# Approximate values from a learned model (not first-principles results)

With ML-r2SCAN, we obtain for Mg and Si on each other's sites in Mg14Si19 (R-3c) (charge: 0) an energy to exchange two nearby atoms of 1.05 eV.
With ML-r2SCAN, we obtain for Co/Ge site exchange in orthorhombic Co2La3Ge3 (Cmcm) (charge: 0) an energy to exchange two nearby atoms of 1.27 eV.
With ML-r2SCAN, we obtain for Ni/K site exchange in cubic KNi3 (Pm-3m) (charge: 0) an energy to exchange two nearby atoms of 2.18 eV.
With ML-r2SCAN, we obtain for In/Pr site exchange in monoclinic Bi2In2Pr2O9 (Cm) (charge: 0) an energy to exchange two nearby atoms of 0.93 eV.
With ML-r2SCAN, we obtain for C/La site exchange in orthorhombic lanthanum dicarbide (Immm) (charge: 0) an energy to exchange two nearby atoms of 9.02 eV.
With ML-r2SCAN, we obtain for Pd and Sb on each other's sites in PdSb (Pnma) (charge: 0) an energy to exchange two nearby atoms of 2.53 eV.
With ML-r²SCAN+U, we obtain for Cr and Ca on each other's sites in Ca3Al4Cr2O12 (P21) (charge: 0) an energy to exchange two nearby atoms of 3.07 eV.
With ML-r2SCAN, we obtain for In/Mn site exchange in hexagonal In3Mn5 (P63/mcm) (charge: 0) an energy to exchange two nearby atoms of 0.63 eV.
With ML-r2SCAN, we obtain for La/Au site exchange in orthorhombic Zn5Au5La2 (Pmmm) (charge: 0) an energy to exchange two nearby atoms of 2.71 eV.
Calculations on Sn/W site exchange in cubic Sn12W (Im-3) (charge: 0) with ML-r2SCAN yield an energy to exchange two nearby atoms of 2.17 eV.
With ML-r2SCAN, we obtain for P and S on each other's sites in Zn2P2S6 (P21/c) (charge: 0) an energy to exchange two nearby atoms of 3.40 eV.
Calculations on Cu/Mn site exchange in orthorhombic Ru4Cu5Zn24MnLa6 (Immm) (charge: 0) with ML-r2SCAN yield an energy to exchange two nearby atoms of -0.14 eV.
Calculations on Sc/S site exchange in rhombohedral Sc2SSe2 (R-3m) (charge: 0) with ML-r²SCAN+rVV10 yield an energy to exchange two nearby atoms of 7.32 eV.
Calculations on Ba/Ti site exchange in monoclinic Sn3Ti3Ra4Ba4O20 (P21) (charge: 0) with ML-r2SCAN yield an energy to exchange two nearby atoms of 3.92 eV.
With ML-r2SCAN, we obtain for Sc/Ir site exchange in trigonal Hf15Sc6In3Si2Ir (P3m1) (charge: 0) an energy to exchange two nearby atoms of 1.95 eV.
With ML-r2SCAN, we obtain for Ru/Se site exchange in cubic Ru2Se11 (I-43m) (charge: 0) an energy to exchange two nearby atoms of 3.11 eV.